Approximate values: calculated results with some random noise added.

For the (0/−2) charge transition level above the VBM of a H–H defect pair (H_i–H_i) in theta-aluminum oxide, approximate r²SCAN yields about 4.03 eV.
For the (+1/0) charge transition level above the VBM of a F–Zr defect pair (FO–ZrAl) in alpha-aluminum oxide, approximate PBE0 yields 6.8 eV.
For the (+5/+4) charge transition level above the VBM of an Al–N defect pair (AlGa–NO) in monoclinic gallium(III) oxide (remark: Al_Ga–N_O(+5) may not be converged; Al_Ga–N_O(+4) has rearranged away from the named sites; the host may rearrange around Al_Ga–N_O(+4); the host may rearrange around Al_Ga–N_O(+5)), approximate r²SCAN yields about -0.36 eV.
The approximate PBE0 data give the (0/−1) charge transition level above the VBM for a Hf–La defect pair (HfZr–LaZr) in baddeleyite (zirconium dioxide) as 1.00 eV.
As for a Si vacancy (VSi) in tetragonal ZrSiO4 (zirconium orthosilicate) (No. 141) (remark: v_Si(0) can rearrange into a lower defect; the host may rearrange around v_Si(0); the host may rearrange around v_Si(-1); v_Si can rearrange into a lower defect), the (0/−1) charge transition level above the VBM with approximate PBE0 comes out at about 3.2 eV.
With exchange and correlation described by approximate HSE, the (+2/+1) charge transition level above the VBM for Sn on C's site next to interstitial C in C (Fd-3m) (remark: Sn_C–C_i(+2) may not be converged; Sn_C–C_i(+1) may not be converged; at or just beyond a band edge in HSE06) is -0.04 eV.
For a system consisting of a C–O defect pair (C_Si–O_i) in β-silicon nitride (remark: C_Si–O_i(0) can rearrange into a lower defect; C_Si–O_i can rearrange into a lower defect), the approximate PBE0 (0/−2) charge transition level above the VBM is 3.3 eV.
The (+4/+2) charge transition level above the VBM that approximate PBE0 assigns to a C–C defect pair (CO–CSi) in low quartz (silicon dioxide) (remark: C_O–C_Si(+4) may not be converged; the host may rearrange around C_O–C_Si(+4)) is 0.0 eV.
The value we adopt for the approximate HSE (+1/−1) charge transition level above the VBM of a vacancy of S next to interstitial H in zinc-blende ZnS (F-43m) is 3.3 eV.
Density functional theory with approximate PBE0 puts the (0/−2) charge transition level above the VBM for a F–La defect pair (FO–LaZr) in monoclinic ordered Hf0.5Zr0.5O2 (No. 7, an ordered alloy) (remark: F_O–La_Zr(-2) has rearranged away from the named sites; the host may rearrange around F_O–La_Zr(-2)) at 5.3 eV.
Approximate PBE0 puts the (+6/+4) charge transition level above the VBM for a C–Zr defect pair (CO–ZrHf) in monoclinic hafnia (No. 14) (remark: C_O–Zr_Hf(+6) has rearranged away from the named sites; C_O–Zr_Hf(+6) may not be converged) at about 2.50 eV.
This section concerns an As substitutional on Si (AsSi) in alpha-quartz silicon dioxide (No. 154), whose (+1/−1) charge transition level above the VBM in approximate HSE is 3.54 eV.
Method: approximate PBE0; property: (+1/0) charge transition level above the VBM; structure: a S–Zn defect pair (SN–ZnAl) in AlN (aluminum nitride); value: about 0.26 eV.
The approximate PBE0 number for the (+2/0) charge transition level above the VBM of a C–La defect pair (CO–LaAl) in α-aluminum oxide (No. 167) (remark: the host may rearrange around C_O–La_Al(+2)) is 4.18 eV.
For the (−1/−2) charge transition level above the VBM of a Be–Be defect pair (BeGa–BeGa) in beta-gallium(III) oxide, approximate PBE0 yields about 1.98 eV.
Note on a vacancy of Si next to interstitial H in beta-Si3N4 (P63/m) (remark: the host may rearrange around v_Si–H_i(0); the host may rearrange around v_Si–H_i(-1)): (0/−1) charge transition level above the VBM with approximate PBE0 is 1.2 eV.
Next is a B–vacancy defect pair (BGa–VN) in GaN (gallium(III) nitride), where approximate r²SCAN puts the (+3/+1) charge transition level above the VBM at 0.09 eV.
Within the approximate HSE approximation, the (−3/−4) charge transition level above the VBM for a Be–vacancy defect pair (BeGa–VGa) in GaSb (gallium antimonide) (remark: at or just beyond a band edge in HSE06) takes the value about 1.04 eV.
